{"formula": "amorphous SiO2/HfO2 with an oxide layer of In, at 3.6×10¹⁴ cations/cm²", "xc": "ML-r2SCAN meta-GGA", "remark": "a learned potential made the glass; this method failed a lab check; the HfO2 is largely crystalline", "ΔVT [V]": -0.168}
{"formula": "Sr2SiO4", "sg": "P2_1/m", "xc": "ML-HSE06 hybrid DFT", "ε_inf": 2.79}
{"formula": "amorphous SiO2/HfO2 stack with an oxide layer whose cations are 75% beryllium and 25% rubidium", "xc": "ML-r2SCAN meta-GGA", "remark": "a learned potential made the glass; this method failed a lab check; the HfO2 is largely crystalline", "ΔVT [V]": -0.564}
{"formula": "Hf3NiRhPdAl3", "sg": "P-6", "xc": "ML-r2SCAN meta-GGA", "K0 [GPa]": 160}
{"formula": "1L-GeS/Os(0001) interface", "xc": "ML-r2SCAN+rVV10", "ideal work of separation (unrelaxed) [J/m2]": 2.40}
{"formula": "Sc4CoCu2Ga", "sg": "R-3m", "xc": "ML-r2SCAN meta-GGA", "modulus of rigidity [GPa]": 49}
{"formula": "C32H24N2O2", "sg": "C2", "xc": "ML-r2SCAN meta-GGA", "remark": "without LO-TO splitting", "ω_max(Γ) [cm-1]": 3273}
{"formula": "SrZnAs2O7", "sg": "P1", "xc": "ML-HSE06 hybrid DFT", "estimated band gap Eg [eV]": 4.93}
{"formula": "NbGa3/GaP(110)", "xc": "ML-r2SCAN meta-GGA", "energy per unit interface area [J/m2]": 1.15}
{"formula": "AgTa0.25Sb0.75O3/Sr0.5Pb0.5SnO3 on KNb0.5Sb0.5O3(001)", "xc": "an ML model of a dielectric-dependent hybrid + spin-orbit coupling", "remark": "this method failed a lab check", "ΔEc (second layer relative to the first layer) [eV]": 1.42}
{"formula": "YAgHgF6", "sg": "I-4m2", "xc": "ML-HSE06 hybrid DFT", "estimated band gap Eg [eV]": 2.85}
{"formula": "BeS(110) covered by Ag3PO4(110)", "xc": "ML-r2SCAN+rVV10 with HSE06 band edges", "ΔEv (film relative to the substrate) [eV]": -0.04}